Estimates, from a fitted model

For each compound: ML-estimated thermal conductivity κ [W/(m K)]; ML-estimated Young modulus [GPa]; ML-estimated bulk modulus [GPa]; ML-estimated Debye temperature [kelvins]; ML-estimated highest optical phonon frequency [cm^-1]
CoSm2S4: 1.4, 97, 80, 302, 350
SeO: 3.7, 27.5, 18.6, 189, 680
AlTe: 7.9, 37.1, 27.9, 199, 410
Pt4S3O: 11, 91, 141, 224, 620
Na3In8P7As2: 2.2, 58, 46.0, 242, 330
SnZnTl2S4: 0.67, 37.6, 27.7, 180, 360
TbNiPb (F-43m): 12, 109, 88, 230, 180
Sn0.03Ge0.97Se: 1.4, 44.1, 34.6, 219, 230